# Properties predicted by machine learning for known or invented materials (not simulated directly)

ML-r2SCAN with HSE06's shift predicts that melt-quenched amorphous silicon zirconium phosphorus lithium oxide (Zr/(Si+Zr+P+Li) = 0.2, P/(Si+Zr+P+Li) = 0.18, Li/(Si+Zr+P+Li) = 0.05) (remark: a learned potential made the glass; this method failed a lab check) has a predicted Tauc gap energy E_T of 6.03 eV.

ML-r2SCAN with HSE06's shift predicts that amorphous Ge35Sb19Se46 (remark: a learned potential made the glass; this method failed a lab check) has a predicted Tauc gap energy E_T of 0.72 eV.

ML-r2SCAN with HSE06's shift gives melt-quenched amorphous Hf-Zr-Si-O (cation ratio Hf:Zr:Si = 43:41:16) (remark: a learned potential made the glass; this method failed a lab check) a predicted Tauc gap energy E_T of 5.34 eV.

ML-r2SCAN with HSE06's shift predicts that melt-quenched amorphous titanium hafnium tantalum oxide (Hf/(Ti+Hf+Ta) = 0.3, Ta/(Ti+Hf+Ta) = 0.19) (remark: a learned potential made the glass; this method failed a lab check) has a predicted Tauc gap energy E_T of 4.21 eV.

ML-r2SCAN with HSE06's shift predicts that melt-quenched amorphous Se-Bi-S (37 at.% Bi and 22 at.% S, balance Se) (remark: a learned potential made the glass; this method failed a lab check) has a predicted Tauc gap energy E_T of 1.50 eV.

ML-r2SCAN with HSE06's shift predicts that melt-quenched amorphous HfBaON (29.9 at.% Hf, 8.4 at.% Ba, 48.7 at.% O and 13 at.% N) (remark: a learned potential made the glass; this method failed a lab check) has a predicted Tauc gap energy E_T of 3.87 eV.

ML-r2SCAN with HSE06's shift predicts that amorphous Sn65Zr25B10 oxynitride with 16% N (remark: a learned potential made the glass; this method failed a lab check) has a predicted Tauc gap energy E_T of 2.85 eV.

ML-r2SCAN with HSE06's shift gives melt-quenched amorphous Ge-Se-S-Te (24 at.% Se, 23 at.% S and 18 at.% Te, balance Ge) (remark: a learned potential made the glass; this method failed a lab check) a predicted Tauc gap energy E_T of 1.11 eV.

ML-r2SCAN with HSE06's shift gives amorphous Al70Fe30 oxide (remark: a learned potential made the glass; this method failed a lab check) a predicted Tauc gap energy E_T of 4.19 eV.

ML-r2SCAN with HSE06's shift gives melt-quenched amorphous aluminum indium silicon tin oxide (In/(Al+In+Si+Sn) = 0.28, Si/(Al+In+Si+Sn) = 0.24, Sn/(Al+In+Si+Sn) = 0.17) (remark: a learned potential made the glass; this method failed a lab check) a predicted Tauc gap energy E_T of 3.52 eV.

ML-r2SCAN with HSE06's shift gives melt-quenched amorphous SiMgPON (19.7 at.% Si, 16.2 at.% Mg, 6.8 at.% P, 26.3 at.% O and 30.9 at.% N) (remark: a learned potential made the glass; this method failed a lab check) a predicted Tauc gap energy E_T of 4.95 eV.

ML-r2SCAN with HSE06's shift gives melt-quenched amorphous titanium silicon zinc oxide (Si/(Ti+Si+Zn) = 0.21, Zn/(Ti+Si+Zn) = 0.18) (remark: a learned potential made the glass; this method failed a lab check) a predicted Tauc gap energy E_T of 4.20 eV.

ML-r2SCAN with HSE06's shift gives melt-quenched amorphous Sb-S-Se (30 at.% S and 26 at.% Se, balance Sb) (remark: a learned potential made the glass; this method failed a lab check) a predicted Tauc gap energy E_T of 1.40 eV.

ML-r2SCAN with HSE06's shift gives amorphous Ge11Si34S55 (remark: a learned potential made the glass; this method failed a lab check) a predicted Tauc gap energy E_T of 2.19 eV.

ML-r2SCAN with HSE06's shift gives amorphous Al40Ge33La23Si4 oxide (remark: a learned potential made the glass; this method failed a lab check) a predicted Tauc gap energy E_T of 5.43 eV.

ML-r2SCAN with HSE06's shift gives melt-quenched amorphous bismuth phosphorus niobium oxide (P/(Bi+P+Nb) = 0.28, Nb/(Bi+P+Nb) = 0.19) (remark: a learned potential made the glass; this method failed a lab check) a predicted Tauc gap energy E_T of 3.93 eV.

ML-r2SCAN with HSE06's shift gives melt-quenched amorphous silicon potassium sodium oxide (K/(Si+K+Na) = 0.22, Na/(Si+K+Na) = 0.19) (remark: a learned potential made the glass; this method failed a lab check) a predicted Tauc gap energy E_T of 5.62 eV.

ML-r2SCAN with HSE06's shift gives amorphous Sr9Te91 (remark: a learned potential made the glass; this method failed a lab check) a predicted Tauc gap energy E_T of 0.60 eV.

ML-r2SCAN with HSE06's shift predicts that melt-quenched amorphous tantalum lead oxide (Pb/(Ta+Pb) = 0.5) (remark: a learned potential made the glass; this method failed a lab check) has a predicted Tauc gap energy E_T of 3.88 eV.

ML-r2SCAN with HSE06's shift gives melt-quenched amorphous Sb-Se (38 at.% Se, balance Sb) (remark: a learned potential made the glass; this method failed a lab check) a predicted Tauc gap energy E_T of 0.48 eV.

ML-r2SCAN with HSE06's shift predicts that melt-quenched amorphous SiBZnON (21.1 at.% Si, 11.7 at.% B, 4.9 at.% Zn, 57.3 at.% O and 5 at.% N) (remark: a learned potential made the glass; this method failed a lab check) has a predicted Tauc gap energy E_T of 5.64 eV.

ML-r2SCAN with HSE06's shift gives amorphous Nb64Ti25Pb11 oxide (remark: a learned potential made the glass; this method failed a lab check) a predicted Tauc gap energy E_T of 4.01 eV.

ML-r2SCAN with HSE06's shift predicts that melt-quenched amorphous As-Se-Ge (41 at.% Se and 7 at.% Ge, balance As) (remark: a learned potential made the glass; this method failed a lab check) has a predicted Tauc gap energy E_T of 1.32 eV.

ML-r2SCAN with HSE06's shift gives melt-quenched amorphous gallium tantalum oxide (Ta/(Ga+Ta) = 0.3) (remark: a learned potential made the glass; this method failed a lab check) a predicted Tauc gap energy E_T of 4.63 eV.

ML-r2SCAN with HSE06's shift gives melt-quenched amorphous scandium titanium tantalum oxide (Ti/(Sc+Ti+Ta) = 0.37, Ta/(Sc+Ti+Ta) = 0.2) (remark: a learned potential made the glass; this method failed a lab check) a predicted Tauc gap energy E_T of 4.34 eV.

ML-r2SCAN with HSE06's shift gives melt-quenched amorphous magnesium silicon oxide (Si/(Mg+Si) = 0.46) (remark: a learned potential made the glass; this method failed a lab check) a predicted Tauc gap energy E_T of 5.74 eV.

ML-r2SCAN with HSE06's shift predicts that melt-quenched amorphous LaLuON (23.7 at.% La, 17.9 at.% Lu, 50.9 at.% O and 7.6 at.% N) (remark: a learned potential made the glass; this method failed a lab check) has a predicted Tauc gap energy E_T of 3.40 eV.

ML-r2SCAN with HSE06's shift gives melt-quenched amorphous SiYAlON (22.8 at.% Si, 12.3 at.% Y, 2.2 at.% Al, 53.3 at.% O and 9.4 at.% N) (remark: a learned potential made the glass; this method failed a lab check) a predicted Tauc gap energy E_T of 5.39 eV.

ML-r2SCAN with HSE06's shift predicts that melt-quenched amorphous silicon aluminum yttrium oxide (Al/(Si+Al+Y) = 0.22, Y/(Si+Al+Y) = 0.1) (remark: a learned potential made the glass; this method failed a lab check) has a predicted Tauc gap energy E_T of 6.66 eV.

ML-r2SCAN with HSE06's shift predicts that melt-quenched amorphous Sb-Te-In (31 at.% Te and 31 at.% In, balance Sb) (remark: a learned potential made the glass; this method failed a lab check) has a predicted Tauc gap energy E_T of 0.27 eV.

ML-r2SCAN with HSE06's shift predicts that melt-quenched amorphous BaSiON (32 at.% Ba, 13.7 at.% Si, 44 at.% O and 10.3 at.% N) (remark: a learned potential made the glass; this method failed a lab check) has a predicted Tauc gap energy E_T of 3.39 eV.

ML-r2SCAN with HSE06's shift predicts that amorphous Hf48Bi20La19Ba13 oxide (remark: a learned potential made the glass; this method failed a lab check) has a predicted Tauc gap energy E_T of 3.96 eV.